HfOs/silicon(111) by ML-r²SCAN with HSE06 band edges (remark: this method failed a lab check) -> electron barrier 0.36 eV
trigonal ordered NbSe<sub>1.5</sub>S<sub>0.5</sub> (P3m1), (10-13) face by an ML model of the study of adsorption in HSE06 (starting from r²SCAN's structures) -> adsorption energy of O by HSE06 0.55 eV